# ML estimates for real and hypothetical materials (not calculations)

* a-Ge6Se28Te66: ML-r2SCAN+rVV10 (remark: a learned potential made the glass) formation energy 0.07 eV/atom
* GaMg3(3 2 1) surface (Pm-3n): ML-r2SCAN vacuum work function 3.68 eV
* TaAgK2S4 (Fddd): ML-r2SCAN+rVV10 electron band mass 2.45 m_0
* CrNbO4 (C2/c): ML-r2SCAN+U rigidity modulus 82 GPa